Estimates, from a fitted model

Columns: ML-estimated band gap [electron-volts]; ML-estimated Debye θ [K]; ML-estimated enthalpy of formation [eV atom⁻¹]; ML-estimated thermal conductivity [W/(m K)]
Mg2Al2S2Se3 [P-3m1] = 3.35 290 -1.41 3.44
Cs2.7K0.3BP2 = 2.18 140 -0.52 0.75
Fe0.1Pb0.9ICl = 2.36 120 -0.89 0.431
CsSnCl1.71Br1.29 = 2.30 150 -1.52 0.67
Cu2TeSO7 = 2.65 340 -1.19 1.79
Ti15BeGaO30 = 2.71 640 -3.20 3.43
Be0.03Zn0.97O = 3.34 430 -1.84 21.3
Ca0.99Sn0.01Nb2O6 = 3.80 480 -3.08 2.88
Sr0.2Zn0.8Se = 2.54 250 -1.12 1.27
Sn2SSb2C4 = 1.41 210 0.29 7.5
Tl3Te3As5 = 0.65 140 -0.09 0.66
Ca2Ag3Br7 = 3.79 150 -1.43 0.445
La3InCuSe7 = 1.82 220 -1.64 0.77
Ba2CO4 = 5.52 250 -2.74 2.08
Na1.8Ag4.2Ge2S7 = 2.46 220 -0.53 0.399
CaCu(OH)4·H2O = 3.40 470 -1.41 2.59